# Approximate values from a learned model for real and hypothetical materials

an ML model of a learned potential run on non-crystalline La₂O₃–Ta₂O₅–SiO₂ (60.9 mol% La₂O₃, 20.9 mol% Ta₂O₅, 18.2 mol% SiO₂) finished: mass density = 6.09 g/cm^3
an ML model of a learned potential run on non-crystalline Ge₁₃Sb₄Te₅S₇₈ (at.%) finished: mass density = 2.63 g/cm^3
an ML model of a learned potential run on amorphous As80Y20 oxynitride with 33% N finished: mass density = 4.41 g/cm^3
an ML model of a learned potential run on non-crystalline SiO₂–Al₂O₃–La₂O₃ (84.4 mol% SiO₂, 13.3 mol% Al₂O₃, 2.3 mol% La₂O₃) finished: mass density = 2.46 g/cm^3
an ML model of a learned potential run on non-crystalline Ge₉As₃₇Te₂₇S₂₇ (at.%) finished: mass density = 4.25 g/cm^3
an ML model of a learned potential run on amorphous Ge34Sb16S50 finished: mass density = 3.79 g/cm^3
an ML model of a learned potential run on non-crystalline Ta₀.₄₆Si₀.₃₂Al₀.₂₂O₁.₅₄N₀.₃₉ finished: mass density = 5.09 g/cm^3
an ML model of a learned potential run on non-crystalline Sc₂O₃–Al₂O₃–Ta₂O₅–SiO₂ (28.2 mol% Sc₂O₃, 29.1 mol% Al₂O₃, 13.7 mol% Ta₂O₅, 29.1 mol% SiO₂) finished: mass density = 4.09 g/cm^3
an ML model of a learned potential run on amorphous Ge59S7Te34 finished: mass density = 5.06 g/cm^3
an ML model of a learned potential run on amorphous Si64Sc36 oxynitride with 18% N finished: mass density = 2.89 g/cm^3
an ML model of a learned potential run on non-crystalline Ge₁₃Sb₂₁Te₆₆ (at.%) finished: mass density = 5.79 g/cm^3
an ML model of a learned potential run on non-crystalline Si₁₇As₄₂Te₄₁ (at.%) finished: mass density = 4.66 g/cm^3
an ML model of a learned potential run on non-crystalline Si₉As₂₈Se₂₇S₃₆ (at.%) finished: mass density = 3.15 g/cm^3
an ML model of a learned potential run on amorphous Ge6Ga12S52Te30 finished: mass density = 3.93 g/cm^3
an ML model of a learned potential run on non-crystalline Y₀.₅₈Si₀.₃₅Al₀.₀₇O₁.₃₉N₀.₁₉ finished: mass density = 4.25 g/cm^3
an ML model of a learned potential run on amorphous As69Sc18Y13 oxynitride with 6% N finished: mass density = 3.99 g/cm^3